| crystal | functional | remark | estimated Tauc gap [eV] |
|---|---|---|---|
| Te₀.₉Al₀.₁O₁.₉₅ glass | ML-r²SCAN with HSE06's shift | a learned potential made the glass; this method failed a lab check | 3.6 |
| As₄₈Sb₁₃Te₃₉ glass | ML-r²SCAN with HSE06's shift | a learned potential made the glass; this method failed a lab check | 0.6 |
| Hf₀.₅La₀.₃₄Al₀.₁₆O₁.₇₅ glass | ML-r²SCAN with HSE06's shift | a learned potential made the glass; this method failed a lab check | 5.6 |
| amorphous Hf30C26Al23Si21 oxide | ML-r²SCAN with HSE06's shift | a learned potential made the glass; this method failed a lab check | 5.8 |
| Sb₁₁Se₅₁Zn₃₈ glass | ML-r²SCAN with HSE06's shift | a learned potential made the glass; this method failed a lab check | 1.6 |
| Ti₀.₅₄Al₀.₃₄Ta₀.₁₂O₁.₈₉ glass | ML-r²SCAN with HSE06's shift | a learned potential made the glass; this method failed a lab check | 4.2 |
| Si₀.₈₂La₀.₁₈OxNy glass (N/(N+O) = 0.12) | ML-r²SCAN with HSE06's shift | a learned potential made the glass; this method failed a lab check | 5.8 |
| amorphous As64Ca36 oxide | ML-r²SCAN with HSE06's shift | a learned potential made the glass; this method failed a lab check | 4.6 |
| Hf₀.₄₄Y₀.₃₂Si₀.₁₄Zr₀.₁OxNy glass (N/(N+O) = 0.49) | ML-r²SCAN with HSE06's shift | a learned potential made the glass; this method failed a lab check | 3.4 |
| Si₀.₅₈Bi₀.₄₂O₁.₇₉ glass | ML-r²SCAN with HSE06's shift | a learned potential made the glass; this method failed a lab check | 4.2 |
| Ta₀.₅Al₀.₄Hf₀.₁OxNy glass (N/(N+O) = 0.5) | ML-r²SCAN with HSE06's shift | a learned potential made the glass; this method failed a lab check | 3.4 |
| Ga₅₂S₁₁Te₃₇ glass | ML-r²SCAN with HSE06's shift | a learned potential made the glass; this method failed a lab check | 1.1 |
| Si₀.₈Zn₀.₁₄Al₀.₀₆O₁.₈₃ glass | ML-r²SCAN with HSE06's shift | a learned potential made the glass; this method failed a lab check | 5.6 |
| amorphous La36Cu33Al28Nb3 oxide | ML-r²SCAN with HSE06's shift | a learned potential made the glass; this method failed a lab check | 4.1 |
| As₂₃Ge₅₇Si₂₀ glass | ML-r²SCAN with HSE06's shift | a learned potential made the glass; this method failed a lab check | 0.7 |
| Al₀.₇₂Mg₀.₂₈O₁.₃₆ glass | ML-r²SCAN with HSE06's shift | a learned potential made the glass; this method failed a lab check | 5.1 |